Mn1 Mo3 O11 Tl2 [#167], temperature: 300 K by ML-r2SCAN+U → median lifetime of heat-carrying phonons 1.46 ps
CaTb2S4 [Pnma], at 300 K by ML-r2SCAN+rVV10 → median lifetime of heat-carrying phonons 13.4 ps
Na2Mn3Nb2O8(CO3) [P63/m], at 300 K by ML-r2SCAN+U → median lifetime of heat-carrying phonons 4.4 ps
Ba3Sr3As4P2 [P-62m], at 300 K by ML-r2SCAN+rVV10 → median lifetime of heat-carrying phonons 13.4 ps
MnCl4 [P21/c], at 300 K by ML-r2SCAN+U+rVV10 → median lifetime of heat-carrying phonons 6.1 ps
Ca2 Nb3 O16 Si2 V1 [#33], temperature: 300 K by ML-DFT (r2SCAN) → median lifetime of heat-carrying phonons 2.19 ps
Ba1 Fe2 S6 Sr2 [#139], temperature: 300 K by ML-r2SCAN+U → median lifetime of heat-carrying phonons 3.04 ps
Cr1 O12 Ti5 [#12], temperature: 300 K by ML-r2SCAN+U+rVV10 → median lifetime of heat-carrying phonons 2.46 ps
AgMnV2O7 [C2], at 300 K by ML-r2SCAN+U → median lifetime of heat-carrying phonons 0.76 ps
La2 N4 Sr1 W1 [#2], temperature: 300 K by ML-DFT (r2SCAN) → median lifetime of heat-carrying phonons 12.3 ps
Ca2 Hf1 O4 [#65], temperature: 300 K by ML-DFT (r2SCAN) → median lifetime of heat-carrying phonons 11.2 ps
HfGeO4 (hafnium germanate) [#88], temperature: 300 K by ML-DFT (r2SCAN) → median lifetime of heat-carrying phonons 13.9 ps
Ba5 Mg1 O6 [#12], temperature: 300 K by ML-DFT (r2SCAN) → median lifetime of heat-carrying phonons 2.59 ps
Bi1 Li1 Mg2 Te1 [#160], temperature: 300 K by ML-r2SCAN+rVV10 → median lifetime of heat-carrying phonons 33.0 ps
NdS2 (neodymium disulfide) [#14], temperature: 300 K by ML-DFT (r2SCAN) → median lifetime of heat-carrying phonons 8.7 ps
Lu2 O5 Sr2 [#127], temperature: 300 K by ML-DFT (r2SCAN) → median lifetime of heat-carrying phonons 5.8 ps
Cs3 N11 V6 [#213], temperature: 300 K by ML-DFT (r2SCAN) → median lifetime of heat-carrying phonons 6.3 ps
Cu2ScGaO4 [I-4], at 300 K by ML-DFT (r2SCAN) → median lifetime of heat-carrying phonons 3.86 ps
Cu1 O3 Y1 [#147], temperature: 300 K by ML-r2SCAN+U → median lifetime of heat-carrying phonons 10.1 ps
Mg1 O3 Ti1 [#148], temperature: 300 K by ML-r2SCAN+rVV10 → median lifetime of heat-carrying phonons 8.5 ps
Al3 In3 S5 Te5 Zn2 [#12], temperature: 300 K by ML-DFT (r2SCAN) → median lifetime of heat-carrying phonons 28.3 ps
Cr1 Mn6 O8 [#225], temperature: 300 K by ML-DFT (r2SCAN) → median lifetime of heat-carrying phonons 18.9 ps
Cu1 Mo1 O6 Ru1 [#15], temperature: 300 K by ML-DFT (r2SCAN) → median lifetime of heat-carrying phonons 5.5 ps